Formula  Space group  Functional  Transverse acoustic velocity [km s⁻¹]
Sr$_{2}$Mg$_{2}$In$_{3}$  No. 63  ML-r²SCAN  2.18
LaNiBC  No. 129  ML-r²SCAN  3.17
SrIr$_{4}$P$_{12}$  No. 204  ML-r²SCAN  3.80
Pd$_{8}$Cu$_{2}$Sb  No. 12  ML-r²SCAN  1.99
SrCaNi  Cmcm  ML-r²SCAN  1.96
Ti$_{6}$LaIn$_{5}$  No. 143  ML-r²SCAN  2.56
Tb$_{2}$Ru$_{2}$O$_{7}$ pyrochlore  -  ML-r²SCAN  3.48
Na$_{4}$V$_{3}$Tc$_{3}$Te$_{20}$Mo$_{6}$  No. 15  ML-r²SCAN  1.68
H$_{16}$Se$_{21}$S$_{3}$  No. 142  ML-r2SCAN+rVV10  1.34
YBi$_{2}$O$_{4}$I  No. 123  ML-r²SCAN  2.33
YSc$_{5}$AgSbO$_{8}$  No. 163  ML-r²SCAN  3.21
HfNF  No. 166  ML-r²SCAN  2.65
LaMgRh2Ga2  P-3m1  ML-r²SCAN  2.54
CaMo2O4(PO4)2  P21/c  ML-r²SCAN  3.22
SrAg$_{2}$GeF$_{8}$  No. 10  ML-r²SCAN  1.71
Y$_{2}$Mg$_{3}$Zr$_{4}$N$_{5}$  No. 166  ML-r²SCAN  3.75
Np4NiRhS10  Pc  ML-r²SCAN  2.26
Li$_{2}$NbAlB$_{8}$  No. 191  ML-r²SCAN  6.19
SrCaTa$_{2}$O$_{7}$  No. 71  ML-r²SCAN  3.49
UO3  P21/c  ML-r²SCAN  2.32
Ce$_{2}$WN$_{4}$  No. 139  ML-r²SCAN  3.48
C$_{12}$H$_{12}$CdI$_{2}$N$_{6}$  No. 2  ML-r²SCAN  1.49
BaMgAl  No. 129  ML-r²SCAN  2.18
Sr2PtCu  P21/m  ML-r²SCAN  1.84
NaSbF$_{6}$  No. 225  ML-r²SCAN  1.95
Rb$_{2}$TlInSe$_{4}$  No. 121  ML-r²SCAN  1.62
CuZnF4  C2/c  ML-r²SCAN  2.40
Si6ZnSn  Pmm2  ML-r²SCAN  3.80
La$_{2}$Ir$_{4}$AlAs$_{3}$  No. 115  ML-r²SCAN  2.25
Sc2In3Ga  Cmmm  ML-r²SCAN  2.47
Co$_{4}$FeGa$_{6}$  No. 121  ML-r²SCAN  2.88
Ba3Co2Si4  C2/m  ML-r²SCAN  2.55